Machine-learning estimates, not calculations

ML-estimated HSE06 hybrid DFT predicts that As migration by the interstitial mechanism in HfO2 (space group Pca21) (polar orthorhombic, charge +1) has a migration barrier of 1.38 eV.